Approximate values: calculated results with some random noise added.

For indium occupying Ge or Si lattice sites at the interface of Si0.5Ge0.5 on (110)-oriented silicon (0.6×10¹⁴ cm⁻²) (remark: the alloy is an ordered stand-in), the approximate r2SCAN meta-GGA segregation energy (from the interior of Si0.5Ge0.5) is about 0.09 eV.
For vacancy-mediated Zn diffusion on the Ga sublattice in gallium(III) oxide (Ga2O3) (C2/m, β-phase, q = -4) (remark: The guest and the vacancy have formal charges of one sign, so they may repel, and be kept together only by the definition), the upper bound on the migration barrier (in all three dimensions) at the approximate r2SCAN meta-GGA level of theory is about 2.49 eV.
[approximate r2SCAN+rVV10 with HSE06 band edges] The hole barrier for hexagonal Pt2Si3(10-10)/orthorhombic Sb2Se3(100) (remark: this method failed a lab check: a barrier's change between two metals on one substrate) is about 0.77 eV.
Our approximate HSE06 hybrid DFT estimate of the binding energy (positive if they attract) (between neutral defects) for Al on Si's site next to interstitial O in beta-Si3N4 (P63/m) is about 0.7 eV.
The approximate HSE06 hybrid DFT functional places the binding energy (positive if they attract) (between neutral defects) for the H–vacancy complex (H(i)–V(O)) in cubic scandia (Ia-3) (remark: the atom fills the vacancy) at about 3.19 eV.
In the case of vacancy-mediated Ni diffusion on the Ti sublattice in titanium (Ti) (P6_3/mmc, hcp), the activation energy of diffusion from approximate r2SCAN meta-GGA is 3.1 eV.
We report the approximate HSE06 hybrid DFT binding energy (positive if they attract) (between neutral defects) for the vacancy–Ge complex (V(Ga)–Ge(Ga)) in gallium(III) nitride (GaN) as 2.9 eV.
Result for the H–H complex (H(i)–H(i)) in m-hafnia, approximate r2SCAN meta-GGA level, metastable transition level above valence band (0/-1): about 4.49 eV.
For the migration barrier (in all three dimensions) of Zn interstitial migration in yttria (Y2O3) (Ia-3, bixbyite, q = +2), approximate HSE06 hybrid DFT yields 0.87 eV.
For a system consisting of the Se–Bi complex (Se(Si)–Bi(Si)) in silicon (Si), the approximate HSE06 hybrid DFT binding energy (positive if they attract) (between neutral defects) is about 1.1 eV.
The approximate r2SCAN meta-GGA top of the highest hop in which the guest moves for vacancy-mediated Mo diffusion on the Co sublattice in cobalt (Co) (P6_3/mmc, hcp) is 0.47 eV.
According to approximate r2SCAN with HSE06 band edges, the hole barrier for the Ta2Si/Si(001) interface (remark: this method failed its lab check) equals 0.69 eV.
The unrelaxed work of separation that approximate r2SCAN+rVV10 assigns to monolayer PdSe2 on Sb(0001) is 0.47 J/m².
Question: For the vacancy–C complex (V(O)–C(Si)) in quartz (silicon dioxide) (P3_221) (remark: C_Si–v_O(0) may not be converged; C_Si–v_O(0) has rearranged away from the named sites), what is the metastable transition level below conduction band (+1/0) in approximate HSE06 hybrid DFT? Answer: about 4.35 eV.
For the binding energy (positive if they attract) (Mg_Hf(-2) + W_Hf(-1) → Mg_Hf–W_Hf(-3)) of the W–Mg complex (W(Hf)–Mg(Hf)) in monoclinic hafnia, approximate HSE06 hybrid DFT yields about 0.01 eV.
Our approximate HSE06 hybrid DFT estimate of the segregation energy (from the interior of Al0.25Ga0.75As) for substitutional Se on the As site at the Al0.25Ga0.75As/GaAs(001) interface (1.56×10¹⁴ cm⁻²) is 0.0 eV.
